Compound  Symmetry  Case  Theory  VBM depth below vacuum [eV]
In2TiO5 (indium titanate)  Cmcm  (011)-oriented surface  ML-r2SCAN+rVV10  6.8
NiHf2O5  Cmcm  (110)-oriented surface  ML-r2SCAN meta-GGA  5.8